The following values are all machine-learning estimates of the named functional's results, rather than calculations or measurements. Some random noise has been added.

With exchange and correlation described by estimated r2SCAN, the dopant segregation energy for the Ir2Si (Co2Si type)/Si(111) heterointerface hosting substitutional Bi (remark: an idealized interface) is -0.8 eV.
For one Nb atom in an interstitial position in the interfacial region of IrSi/Si(110) (remark: an idealized interface), the estimated r2SCAN segregation energy (energy change on moving the dopant from inside the semiconductor to its most stable interface site) is -1.65 eV.
As for YPd3 on Si(001) with Be occupying one Si site at the interface (remark: an idealized interface), the interface segregation energy with estimated r2SCAN comes out at about -1.52 eV.
The estimated r2SCAN value of the best-site segregation energy (interface minus semiconductor interior) for one Cu atom in an interstitial position at the V (bcc)/Si(110) interface (remark: an idealized interface) is about -1.5 eV.
Applied to S substituting for Ge at the buried interface of AuCu (relaxed from COD 9004223)-covered Ge(110) (remark: an idealized interface), estimated r2SCAN gives the interface segregation energy (referenced to the dopant inside the semiconductor, negative if the best interface site attracts it) as about -2.2 eV.
For reference, the estimated r2SCAN segregation energy (final minus initial energy as the dopant leaves the semiconductor interior for the best interface site) for interstitial Cl at the interface of TiAl3 on Ge(111) (remark: an idealized interface) is -2.4 eV.
The estimated r2SCAN prediction for the segregation energy of the LaGe/Ge(110) heterointerface hosting substitutional Te (remark: an idealized interface) is -2.8 eV.
